| compound | symmetry | system | functional | remark | result |
|---|---|---|---|---|---|
| Fm-3m Co2FeSi(100) on Ibam SiS2(010) | - | - | ML-r2SCAN+rVV10 | this method failed a lab check | work per unit area to separate the interface into two free surfaces 1.9 J m⁻² |
| TiPbO3 | R-3, #148 | interchange of one Pb atom and one Ti atom, charge: 0 | ML-r2SCAN+rVV10 | - | site-exchange energy for two neighboring atoms 2.9 eV |
| LaZnBiO(001) surface | P4/nmm, #129 | - | ML-r2SCAN meta-GGA | - | γ_surf 0.7 J m⁻² |
| Sn4As3 on AlGaN2(0001) | - | - | ML-r2SCAN with HSE06 band edges | this method failed a lab check | n-type SBH 1.3 eV |
| Sr2SnS4 (010)/chalcopyrite BeGeAs2 (110) heterointerface | - | - | ML-r2SCAN+rVV10 with HSE06 band edges | - | barrier height for holes going from the film to the substrate -1.6 eV |
| LaOF | P4/nmm | (100) surface, from the bulk band edges | ML-r2SCAN meta-GGA | - | ionization potential 5.2 eV |
| Ge0.65625Si0.34375/AlP0.6875As0.3125 interface, (001) orientation, at the in-plane lattice constant of GaAs | - | - | ML-HSE06 with spin–orbit coupling | this method failed a lab check | barrier height for electrons going from the first layer to the second layer -0.2 eV |
| KFeO(CO3) | Pnma, #62 | (011) face, from the bulk band edges | ML-r2SCAN meta-GGA | - | ionization potential 5.5 eV |
| Y3Ag2Al7 | R-3m, #166 | neutral vacancy on the Y sublattice (V_Y), Y-rich | ML-r2SCAN meta-GGA | - | formation energy E_f 3.0 eV |
| Zr3Ru3Ge2Si | P-62m | - | ML-r2SCAN meta-GGA | - | bulk elastic modulus 197 GPa |
| 1L-GaTe in contact with ZrSiS | - | - | ML-r2SCAN+rVV10 with HSE06 band edges | this method failed a lab check | n-type SBH 1.2 eV |
| TiCu3P2 | P4/mmm | (001) surface | ML-r2SCAN+rVV10 | - | E_vac − E_F 4.8 eV |
| Ca2Sc11GaNi3Ge14 | P-42m, #111 | - | ML-r2SCAN meta-GGA | - | predicted energy gap 0.0 eV |
| La6BeTe8 | Fm-3m, #225 | - | ML-r2SCAN+rVV10 | - | bulk elastic modulus 47 GPa |
| NaTaO3/CaSnO3 interface, (001) orientation, at the in-plane lattice constant of KNbO3 | - | - | an ML model of a dielectric-dependent hybrid with spin–orbit coupling | this method failed a lab check | barrier height for holes going from the first layer to the second layer 0.6 eV |
| PbSnO3/BiY0.75Al0.25O3 interface, (001) orientation, at the in-plane lattice constant of K0.5Na0.5TaO3 | - | - | an ML model of a dielectric-dependent hybrid with spin–orbit coupling | this method failed a lab check | barrier height for electrons going from the first layer to the second layer 0.9 eV |
| CaBe2Se2Te(100) surface | Cmc21, #36 | - | ML-r2SCAN meta-GGA | - | ionization potential 5.7 eV |
| Ti2SiO5 | Fddd, #70 | neutral vacancy on the Si sublattice (V_Si), Si-rich | ML-r2SCAN+U | - | formation energy E_f 4.0 eV |
| Ca4ZrTi7O20 | P21/m | - | ML-r2SCAN meta-GGA | - | predicted energy gap 3.2 eV |
| CaMgSn2O6 | P4/mmm, #123 | - | ML-GW (G0W0 from r2SCAN) | - | predicted energy gap 3.9 eV |
| 1L-SnS2 in contact with NbN (100) | - | - | ML-r2SCAN+rVV10 | - | W_ad (unrelaxed) 2.9 J m⁻² |
| MgTa2Co3Sb3 | Cc | - | ML-r2SCAN meta-GGA | - | static dielectric constant κ 28 |
| BiMnTeO6 | P21/c, #14 | - | ML-r2SCAN+U | - | bulk elastic modulus 113 GPa |
| SrBa7PbCu7F32 | P-1, #2 | - | ML-r2SCAN+U | - | bulk elastic modulus 60 GPa |